Formula & Space group & Case & Functional & Average surface stress (fxx + fyy)/2 (positive in tension) [N/m] \\
\hline
Cu7O4SbSi2Zr5 & P-4m2 & (112) face & ML-r2SCAN & 1.88 \\
CuFe & P213 & (100) face & ML-r2SCAN & 1.49 \\
N2RaSi & I-42d & (110) face & ML-r2SCAN & 0.72 \\
Ag2Sb & I4/mmm & (103) surface & ML-r2SCAN & 1.04 \\
Ga12La & I4/mmm & (110) face & ML-r2SCAN & 1.16 \\
IrSc3 & Pnma & (001) face & ML-r2SCAN & 0.79 \\
AgSn4Ta & F-43m & (110) face & ML-r2SCAN & 0.75 \\
Hf3Pt3Ru3Sn & Pmc21 & (010) face & ML-r2SCAN & 2.12 \\
IrZn & C2/m & (31-1) face & ML-r2SCAN & 3.07 \\
SiTa & Cmcm & (010) face & ML-r2SCAN & 3.47 \\
ordered Hf1.5Zr0.5Sn & Immm & (101) face & ML-r2SCAN & 1.51 \\
Ba2CrO6V & Fm-3m & (110) face & ML-r²SCAN+U & -0.13 \\
Cr2GeO4 & I41/amd & (102) face & ML-r2SCAN & 0.52 \\
Hf5Si4 & Pnma & (001) surface & ML-r2SCAN & 1.49 \\
Au2MnCu & Fm-3m & (100) surface & ML-r2SCAN & 1.49 \\
InNi4Sn & F-43m & (110) face & ML-r2SCAN & 2.37 \\
CaP2Rh2 & I4/mmm & (001) face & ML-r2SCAN & 1.65 \\
AuBr3Cs & I4/mmm & (101) face & ML-r²SCAN+rVV10 & 0.04 \\
As2Ca2Sr & P63cm & (11-20) face & ML-r2SCAN & 0.27 \\
Al3B4Be5 & P-43m & (100) face & ML-r2SCAN & 1.32 \\
Ge3STe2 & Immm & (015) face & ML-r²SCAN+rVV10 & -0.13 \\
Bi2La & P63/mmc & (10-10) face & ML-r2SCAN & 0.60 \\
BaCNi2Rh2 & I4/mmm & (112) face & ML-r2SCAN & 1.28 \\
Ag2MgSnS2Se2 & P-3m1 & (01-12) surface & ML-r²SCAN+rVV10 & 0.62 \\